Surrogate-model predictions

* monoclinic HfO2, Sn on Hf's site next to interstitial Cr: ML-predicted HSE06 (remark: shallow levels aren't counted) transition level above valence band (+3/+2) 2.12 eV
* ZnS, Ni in interstitial configuration in charge state +2, zinc-blende: ML-estimated r2SCAN kinetic barrier to long-range diffusion 0.72 eV
* zinc-blende GaP, interstitial As atom, q = +2: estimated r2SCAN activation energy for migration 0.92 eV
* diamond-cubic Ge (Fd-3m), germanium vacancy beside a bismuth atom occupying a germanium site: ML-predicted HSE06 neutral complex dissociation energy 1.91 eV